rhombohedral PtTaO2 (platinum tantalum oxide) (space group R-3m, rhombohedral) was studied in ML-r2SCAN, where its spectral position of the reflectivity minimum equals 511 nm. monoclinic C8Ca7O24Zn (space group Pm, monoclinic) was studied in ML-r2SCAN, where its largest gap in the vibrational density of states (VDOS) equals 269 cm⁻¹. Hf2PtSi2 (space group P4/mbm) was studied in ML-r2SCAN, where its elastic tensor component C13 equals 131 GPa. Within ML-r2SCAN, orthorhombic SrTiFe2 intermetallic (space group Pnma, orthorhombic) is found to have a luminous transmittance T_lum for a 10 nm thin film of 27.6 %. rhombohedral LaBe30N31 (lanthanum beryllium nitride) (space group R-3, rhombohedral) was studied in ML-r2SCAN, where its magnetic moment equals 0.000 Bohr magnetons per atom. Within ML-r2SCAN, tetragonal Ti4V11Ga6C9 (titanium vanadium gallium carbide) (space group I4/mmm, tetragonal) is found to have an rms band velocity at the Fermi level of 2.33 ×10⁵ m/s. trigonal SrNiCuSi (strontium nickel copper silicide) (space group P-3m1, trigonal) was studied in ML-r2SCAN, where its interband contribution to ε_2 at 1 eV equals 14.4. Within ML-r2SCAN, Cr6NiAl2 (space group C2/m) is found to have a reflectivity (450 nm) of 53.3 %. orthorhombic Ba3I5P2Sc3 (space group Pmm2, orthorhombic) was studied in ML-r2SCAN+rVV10, where its reflectivity (633 nm) equals 16.8 %. tetragonal Mg2ZnNi5O8 (magnesium zinc nickel oxide) (space group I-4, tetragonal) was studied in ML-r2SCAN+U, where its largest gap in the vibrational density of states (VDOS) equals 14 cm⁻¹. Within ML-r2SCAN+rVV10 with HSE06 band edges, F_Se in monoclinic As2Ge3Se3 (space group Cm, monoclinic) (optimal growth conditions for forming the defect) (remark: further charges may be stable) is found to have a formation energy in the -1 charge state with the Fermi level at the valence band maximum of 1.56 eV. monoclinic ordered Sn0.25Ge0.75SbO4F (space group P21/c, monoclinic) was studied in ML-r2SCAN shifted to the HSE06 gap, where its estimated optical absorption onset relative to E_g equals 0.631 eV.